Machine-learning estimates, not calculations

β-N4Si3 (P63/m), substitutional zirconium on the silicon site neighboring substitutional carbon on the silicon site
functional: surrogate HSE
binding energy (positive if they attract) (C_Si(-1) + Zr_Si(0) → C_Si–Zr_Si(-1)): 1.49 eV

N2OSi2 (Cmc21), oxygen-site vacancy neighboring substitutional chlorine on the oxygen site
functional: estimated HSE
binding energy (positive if they attract) (Cl_O(+1) + v_O(0) → Cl_O–v_O(+1)): 0.18 eV

m-HfO2, substitutional beryllium on the hafnium site neighboring substitutional aluminum on the hafnium site
functional: ML-HSE
binding energy (positive if they attract) (Al_Hf(0) + Be_Hf(0) → Al_Hf–Be_Hf(0)): 1.5 eV

low quartz (O2Si), substitutional iron on the silicon site neighboring substitutional fluorine on the oxygen site
functional: ML-estimated HSE
binding energy (positive if they attract) (F_O(-1) + Fe_Si(-1) → F_O–Fe_Si(-2)): -0.28 eV

tetragonal O3SrTi, substitutional tin on the strontium site neighboring substitutional aluminum on the strontium site
functional: ML-estimated HSE
binding energy (positive if they attract) (Al_Sr(+1) + Sn_Sr(0) → Al_Sr–Sn_Sr(+1)): 0.16 eV

zircon-type HfO4Si, substitutional yttrium on the silicon site neighboring substitutional aluminum on the hafnium site
functional: ML-estimated HSE
binding energy (positive if they attract) (Al_Hf(-1) + Y_Si(-1) → Al_Hf–Y_Si(-2)): 0.22 eV

cubic diamond (C), sodium interstitial neighboring tin on a lattice site
functional: ML-estimated HSE
binding energy (positive if they attract) (between neutral defects): 0.03 eV

rutile O2Ti, substitutional zirconium on the titanium site neighboring substitutional fluorine on the oxygen site
functional: estimated HSE
binding energy (positive if they attract) (between neutral defects): -0.08 eV